crystal	space group	functional	result
BaPd11La	I4/mmm, No. 139	ML-r2SCAN meta-GGA	ωp,min 2.66 eV
PbMnInBr5	C2/c	ML-r2SCAN+U+rVV10	energy offset ΔE to the next same-spin valence band 0.081 eV
La2SrCaPd	P4/mmm, No. 123	ML-r2SCAN meta-GGA	ωp,min 2.49 eV
ZrInSi	Pnma, No. 62	ML-r2SCAN meta-GGA	ωp,min 3.04 eV